Learned estimates of DFT results for known or invented materials (not calculations):

BiOCl(001) (P4/nmm)/TaB2(0001) (P6/mmm) junction, fit 4 by ML-r2SCAN+rVV10 (remark: this method failed a lab check) → work of separation 1.02 J/m²
MgI2(0001) (P-3m1)/RbI(100) (Fm-3m) junction by ML-r2SCAN+rVV10 (remark: this method failed a lab check) → work of separation 0.15 J/m²
IrO2(100) (P4_2/mnm)/GeTe(11-20) (R3m) junction by ML-r2SCAN+rVV10 (remark: this method failed a lab check) → work of separation 1.99 J/m²
Cu(100) (Fm-3m)/Cu3Sn(001) (Pmmn) junction by ML-r2SCAN+rVV10 (remark: this method failed a lab check) → work of separation 2.70 J/m²
K2PtCl6(111) (Fm-3m)/LaZn5(0001) (P6/mmm) junction by ML-r2SCAN+rVV10 (remark: this method failed a lab check) → work of separation 1.25 J/m²
Zr3O(0001) (R-3c)/YCrO3(001) (Pnma) junction by ML-r2SCAN+rVV10 (remark: this method failed a lab check) → work of separation 3.45 J/m²
La10Si8O3(10-10) (P6/mmm)/Mo3Si(110) (Pm-3n) junction by ML-r2SCAN+rVV10 (remark: this method failed a lab check) → work of separation 3.51 J/m²
La4O4Se3(100) (Amm2)/SiO2(10-10) (P3_221) junction by ML-r2SCAN+rVV10 (remark: this method failed a lab check) → work of separation 2.02 J/m²
Mo3Ga(111) (Pm-3n)/BaMgF4(010) (Cmc2_1) junction by ML-r2SCAN+rVV10 (remark: this method failed a lab check) → work of separation 0.84 J/m²
Rh(100) (Fm-3m)/Zn2SiO4(21-31) (R-3) junction by ML-r2SCAN+rVV10 (remark: this method failed a lab check) → work of separation 1.59 J/m²
YSi(001) (Cmcm)/Ac(111) (Fm-3m) junction by ML-r2SCAN+rVV10 (remark: this method failed a lab check) → work of separation 1.65 J/m²
NaRhO2(0001) (R-3m)/Au(111) (Fm-3m) junction by ML-r2SCAN+rVV10 (remark: this method failed a lab check) → work of separation 1.11 J/m²
Pca21 PtGeSe(010) on Cmcm V2B3(010), fit 2 by ML-r2SCAN+rVV10 (remark: this method failed a lab check) → work of separation 2.90 J/m²
TmIn3(100) (Pm-3m)/Cu(100) (Fm-3m) junction by ML-r2SCAN+rVV10 (remark: this method failed a lab check) → work of separation 2.54 J/m²
LaAlO3(10-14) (R-3c)/Hf(0001) (P6_3/mmc) junction by ML-r2SCAN+rVV10 (remark: this method failed a lab check) → work of separation 2.52 J/m²
Fm-3m PbS(111) on R3m InSe(0001) by ML-r2SCAN+rVV10 (remark: this method failed a lab check) → work of separation 0.20 J/m²
I4/mmm Ba2ZnN2(001) on Fm-3m Ag(100) by ML-r2SCAN+rVV10 (remark: this method failed a lab check) → work of separation 0.91 J/m²
Sr3SnO(100) (Pm-3m)/BaTiO3(010) (Amm2) junction, fit 2 by ML-r2SCAN+rVV10 (remark: this method failed a lab check) → work of separation 1.36 J/m²
WS2(0001) (P6_3/mmc)/Ba2ZnO3(001) (C2/c) junction by ML-r2SCAN+rVV10 (remark: this method failed a lab check) → work of separation 0.40 J/m²
ZrNi3(0001) (P6_3/mmc)/SrSiO3(11-1) (C2/c) junction by ML-r2SCAN+rVV10 (remark: this method failed a lab check) → work of separation 1.04 J/m²
C2/m CuAl(10-1) on Pm-3m RuAl(110) by ML-r2SCAN+rVV10 (remark: this method failed a lab check) → work of separation 3.70 J/m²
MgV2O6(001) (C2/m)/Al2TiO5(010) (Cmcm) junction by ML-r2SCAN+rVV10 (remark: this method failed a lab check) → work of separation 1.03 J/m²
MoO2(101) (P4_2/mnm)/BaTiO3(100) (P4mm) junction by ML-r2SCAN+rVV10 (remark: this method failed a lab check) → work of separation 2.41 J/m²
ZrAl3(001) (I4/mmm)/AgAlTe2(101) (I-42d) junction, fit 2 by ML-r2SCAN+rVV10 (remark: this method failed a lab check) → work of separation 1.32 J/m²
Ti(0001) (P6_3/mmc)/Fe4N(111) (Pm-3m) junction by ML-r2SCAN+rVV10 (remark: this method failed a lab check) → work of separation 5.51 J/m²
MgBr2(0001) (P-3m1)/Ba2OTe(001) (P4/nmm) junction by ML-r2SCAN+rVV10 (remark: this method failed a lab check) → work of separation 0.21 J/m²
Cu3VS4(110) (P-43m)/Si(110) (Fd-3m) junction by ML-r2SCAN+rVV10 (remark: this method failed a lab check) → work of separation 1.30 J/m²
ScPt3(110) (Pm-3m)/BaHfN2(001) (P4/nmm) junction by ML-r2SCAN+rVV10 (remark: this method failed a lab check) → work of separation 2.04 J/m²
Lu(0001) (P6_3/mmc)/PbS(100) (Fm-3m) junction by ML-r2SCAN+rVV10 (remark: this method failed a lab check) → work of separation 2.58 J/m²
Pnnm CuSe2(101) on P63mc GaN(11-20) by ML-r2SCAN+rVV10 (remark: this method failed a lab check) → work of separation 0.83 J/m²
P41212 SiO2(100) on R-3m BaGeF6(01-12) by ML-r2SCAN+rVV10 (remark: this method failed a lab check) → work of separation 1.73 J/m²
Ti(10-10) (P6_3/mmc)/AlTi4N3(0001) (P6_3/mmc) junction, fit 2 by ML-r2SCAN+rVV10 (remark: this method failed a lab check) → work of separation 4.52 J/m²